These calculated values have been blurred a little, so none is exact

Crystal & Space group & System & Method & Remark & Result \\
\hline
bixbyite In2O3 & - & nearest-neighbor pair of an O interstitial and a H_i interstitial & approximate HSE06 & - & association energy for H_i(+1) + O_i(0) → H_i–O_i(+1) -0.05 eV \\
β-Ga2O3 & - & N_O-Ti_Ga complex & approximate HSE06 & - & fixed-charge binding energy (q = +1) -0.02 eV \\
α-quartz SiO2 & - & one S atom in place of a host O atom immediately neighbouring a single H interstitial & approximate HSE06 & the host may rearrange around S_O–H_i(+2) & binding energy (positive if they attract) (S_O(+1) + H_i(+1) → S_O–H_i(+2)) -0.97 eV \\
zinc-blende GaAs & - & Ga on As's site next to Te on As's site & approximate HSE06 & - & binding energy in the neutral charge state 1.75 eV \\
CuAu-I ordered InGaAs2 & P-4m2 & Sn on In's site next to Sn on In's site, an ordered alloy & approximate HSE06 & Sn_In–Sn_In(+2) can rearrange into a lower defect & binding energy (positive if they attract) (between neutral defects) -0.36 eV \\
2H-WSe2 & - & substitutional Ta on the W site and N on the Se sublattice side by side & approximate HSE06 & - & energy released by the reaction N_Se(-1) + Ta_W(-1) → N_Se–Ta_W(-2) -0.35 eV \\
baddeleyite-type HfO2 & - & La in place of one Hf atom paired with substitutional Sc on the Hf sublattice & approximate HSE06 & the host may rearrange around La_Hf–Sc_Hf(0) & binding energy for all-neutral constituents 1.33 eV \\
germanium & - & Bi_Ge substitutional defect immediately neighbouring Bi at a site normally held by Ge & approximate HSE06 & - & binding energy (positive if they attract) (Bi_Ge(+1) + Bi_Ge(+1) + 2 e⁻ → Bi_Ge–Bi_Ge(0)) 0.52 eV \\
bulk 2H-WS2 & - & V_W-V_W complex & approximate HSE06 & v_W–v_W(-3) may not be converged & binding energy (positive if they attract) (v_W(-2) + v_W(-1) → v_W–v_W(-3)) 1.3 eV \\
diamond cubic Si & Fd-3m & N_Si-C_i complex & approximate HSE06 & - & equilibrium binding energy at the valence band's top 3.06 eV \\
2H-MoS2 & P63/mmc & O_S-V_S complex & approximate HSE06 & - & binding energy with pair and constituents neutral 0.31 eV \\
wurtzite AlN & - & B on Al's site next to C on N's site & approximate HSE06 & - & fixed-charge binding energy for B_Al(+1) + C_N(+1) → B_Al–C_N(+2) 1.84 eV \\
h-BN & P63/mmc & Be substituting for B next to Mg replacing a B atom & approximate HSE06 & Be_B–Mg_B(0) has rearranged away from the named sites & complex binding energy, Be_B(-1) + Mg_B(+1) → Be_B–Mg_B(0) 1.23 eV \\
HfZrO4 & Pc & W on Hf's site next to interstitial H, an ordered alloy & approximate HSE06 & some electrons of W_Hf–H_i(-5) may be the host's own; W_Hf–H_i(-5) may not be converged; the host may rearrange around W_Hf–H_i(-5); some electrons of W_Hf(-6) may be the host's own; W_Hf(-6) may not be converged; the host may rearrange around W_Hf(-6) & binding energy with the Fermi level at the conduction band's bottom 0.33 eV \\
wurtzite ZnO & - & Cu on Zn's site next to Sn on Zn's site & approximate HSE06 & - & binding energy (positive if they attract) (Fermi level at the conduction band's bottom) 0.48 eV \\
InGaZnO4 & P2/m & nearest-neighbor pair of a missing O atom and Al substituting for Zn, an ordered alloy & approximate HSE06 & - & binding energy in the neutral charge state -0.29 eV \\
zinc-blende InP & - & complex of O at a site normally held by P and a single H interstitial at nearest-neighbour separation & approximate HSE06 & O_P–H_i(0) has rearranged away from the named sites & E_B (neutral) 1.93 eV \\
4H-SiC & - & interstitial O atom next to N substituting for C & approximate HSE06 & - & binding energy with pair and constituents neutral 0.65 eV \\
monoclinic ZrO2 & - & first-neighbour pair formed by Sc at a site normally held by Zr and the C-on-O substitution & approximate HSE06 & C_O–Sc_Zr(+3) has rearranged away from the named sites; the host may rearrange around C_O(+4) & stabilization energy of the pair in C_O(+4) + Sc_Zr(-1) → C_O–Sc_Zr(+3) 1.59 eV \\
hafnon, HfSiO4 & - & Si-on-Hf substitution and Ti at a site normally held by Hf on neighbouring sites & approximate HSE06 & - & pair binding energy (Si_Hf(+1) + Ti_Hf(0) → Si_Hf–Ti_Hf(+1)) 0.34 eV \\
Si2N2O & Cmc21 & 1NN complex of a single Al atom replacing Si with P substituting for Si & approximate HSE06 & - & neutral complex dissociation energy 5.57 eV \\
hexagonal GaN & - & nearest-neighbor pair of a N_i interstitial and Ge replacing a Ga atom & approximate HSE06 & - & binding energy (positive if they attract) (Ge_Ga(+1) + N_i(+1) → Ge_Ga–N_i(+2)) -0.59 eV \\
cubic diamond (C) & - & first-neighbour pair formed by O substituting for C and Al at a site normally held by C & approximate HSE06 & - & binding energy (positive if they attract) (Al_C(-1) + O_C(-1) → Al_C–O_C(-2)) 2.81 eV \\
zinc-blende ZnTe & - & complex of Al substituting for Zn and P substituting for Te & approximate HSE06 & - & pair binding energy for a Fermi level at the conduction band's bottom 0.29 eV \\